According to ML-r²SCAN, a-Si₂₅La₁₀.₂Y₁.₁O₅₇.₄N₆.₄ (remark: a learned potential made the glass) has a per-atom formation energy of -2.97 eV/atom.
At the ML-r2SCAN+D3 level, a-Te-S-As-Sb (34 at.% S, 21 at.% As and 8 at.% Sb, balance Te) (remark: a learned potential made the glass) shows a per-atom formation energy of 0.01 eV/atom.
According to ML-r2SCAN+D3, a-Sb-As-Te-Se (29 at.% As, 21 at.% Te and 19 at.% Se, balance Sb) (remark: a learned potential made the glass) has a per-atom formation energy of 0.01 eV/atom.
At the ML-r2SCAN+D3 level, amorphous Ge19S66Si15 (remark: a learned potential made the glass) shows a per-atom formation energy of -0.40 eV/atom.
According to ML-r²SCAN, amorphous yttrium aluminum silicon oxide (Y₀.₅₄Al₀.₂₇Si₀.₁₉O₁.₅₉₅) (remark: a learned potential made the glass) has a per-atom formation energy of -3.46 eV/atom.
At the ML-r2SCAN+D3 level, a-Te-As-Si (38 at.% As and 10 at.% Si, balance Te) (remark: a learned potential made the glass) shows a per-atom formation energy of 0.09 eV/atom.
According to ML-r2SCAN+D3, a-S-Te-Sb (20 at.% Te and 16 at.% Sb, balance S) (remark: a learned potential made the glass) has a per-atom formation energy of 0.00 eV/atom.
According to ML-r2SCAN+D3, a-Te-Ge-Sb (34 at.% Ge and 14 at.% Sb, balance Te) (remark: a learned potential made the glass) has a per-atom formation energy of 0.04 eV/atom.
According to ML-r²SCAN, a-Si₂₁.₂Sc₁₂.₇Ti₃.₃O₅₂.₁N₁₀.₇ (remark: a learned potential made the glass) has a per-atom formation energy of -2.82 eV/atom.
At the ML-r2SCAN+D3 level, amorphous As11Si10Se79 (remark: a learned potential made the glass) shows a per-atom formation energy of -0.09 eV/atom.
According to ML-r2SCAN+D3, a-Te-Ge (41 at.% Ge, balance Te) (remark: a learned potential made the glass) has a per-atom formation energy of 0.05 eV/atom.
At the ML-r²SCAN level, amorphous Si63Al25Sr12 oxynitride with 33% N (remark: a learned potential made the glass) shows a per-atom formation energy of -2.35 eV/atom.